PbMgCr2F8 [P-1] by ML-r²SCAN+U shifted to the HSE06 gap => refractive index n (λ = 589 nm) 1.63
NaSn2MoAsS3 [P4] by ML-r²SCAN+rVV10 shifted to the HSE06 gap => refractive index n (λ = 589 nm) 4.23
CaLa₉Al₅Ti₅O₃₀ [P1] by ML-r²SCAN+U shifted to the HSE06 gap => refractive index n (λ = 589 nm) 2.27
LiCdRhF₆ [Cmc2₁] by ML-r²SCAN shifted to the HSE06 gap => refractive index n (λ = 589 nm) 1.67
Cr4S4IBr3 [F-43m] by ML-r²SCAN shifted to the HSE06 gap => refractive index n (λ = 589 nm) 2.99
K₂V₂ZnTeO₁₀ [P2₁/m] by ML-r²SCAN shifted to the HSE06 gap => refractive index n (λ = 589 nm) 1.91
BaNiB₁₄ [Imma] by ML-r²SCAN shifted to the HSE06 gap => refractive index n (λ = 589 nm) 3.89
Na₂PdCr₂S₈ [P1̄] by ML-r²SCAN shifted to the HSE06 gap => refractive index n (λ = 589 nm) 3.26
NaGa₂VO₆ [C2/c] by ML-r²SCAN+U shifted to the HSE06 gap => refractive index n (λ = 589 nm) 1.87
B₁₂H₁₀BrN₃O₂Se [P1̄] by ML-r²SCAN+rVV10 shifted to the HSE06 gap => refractive index n (λ = 589 nm) 1.88
Ca5Sn2Ge3As10 [P4] by ML-r²SCAN shifted to the HSE06 gap => refractive index n (λ = 589 nm) 4.26
In9H8MnO8 [Pn-3m] by ML-r²SCAN+rVV10 shifted to the HSE06 gap => refractive index n (λ = 589 nm) 2.45
AgInSCl₂ [Cmcm] by ML-r²SCAN shifted to the HSE06 gap => refractive index n (λ = 589 nm) 2.27
Pr₃PuO₇ [Cmcm] by ML-r²SCAN shifted to the HSE06 gap => refractive index n (λ = 589 nm) 2.11
B₆PoO₁₂ [R3̄] by ML-r²SCAN+rVV10 shifted to the HSE06 gap => refractive index n (λ = 589 nm) 1.80
Pb₆N₃Br₂Cl [P3̄m1] by ML-r²SCAN+rVV10 shifted to the HSE06 gap => refractive index n (λ = 589 nm) 3.24
Li3PO5 [P-4m2] by ML-r²SCAN shifted to the HSE06 gap => refractive index n (λ = 589 nm) 1.54
Sr₈Sb₅I [I4̄] by ML-r²SCAN+rVV10 shifted to the HSE06 gap => refractive index n (λ = 589 nm) 3.79
Na3Ba2NpTe6 [C2/m] by ML-r²SCAN+rVV10 shifted to the HSE06 gap => refractive index n (λ = 589 nm) 2.24
Tl₂NiNp₃O₁₂ [C2/m] by ML-r²SCAN shifted to the HSE06 gap => refractive index n (λ = 589 nm) 2.24
Ag₂CoAlF₇ weberite by ML-r²SCAN+U shifted to the HSE06 gap => refractive index n (λ = 589 nm) 1.58
Zr6AsBr15 [Im-3m] by ML-r²SCAN shifted to the HSE06 gap => refractive index n (λ = 589 nm) 2.49
Li₃La₃NbIn₅O₁₆ [P1̄] by ML-r²SCAN shifted to the HSE06 gap => refractive index n (λ = 589 nm) 2.06
Sr₂Mg(AsO₄)₂ [R3̄m] by ML-r²SCAN shifted to the HSE06 gap => refractive index n (λ = 589 nm) 1.77
AgLaF₆ [P1̄] by ML-r²SCAN shifted to the HSE06 gap => refractive index n (λ = 589 nm) 1.83
Na₂Ca₃Si₃O₁₀ [P1] by ML-r²SCAN shifted to the HSE06 gap => refractive index n (λ = 589 nm) 1.62
Cu2FeSnSeS3 [Cm] by ML-r²SCAN shifted to the HSE06 gap => refractive index n (λ = 589 nm) 3.49
Na₂TcI₅Br [I4mm] by ML-r²SCAN+rVV10 shifted to the HSE06 gap => refractive index n (λ = 589 nm) 2.99
Fr3KF4 [Cmmm] by ML-r²SCAN shifted to the HSE06 gap => refractive index n (λ = 589 nm) 1.55
LiBiBr₄ [C2/m] by ML-r²SCAN shifted to the HSE06 gap => refractive index n (λ = 589 nm) 2.29
Mg₄As₂O [I4/mmm] by ML-r²SCAN shifted to the HSE06 gap => refractive index n (λ = 589 nm) 3.15
Tl₂Np₂(AsO₄)F₇ [Pmmm] by ML-r²SCAN shifted to the HSE06 gap => refractive index n (λ = 589 nm) 1.74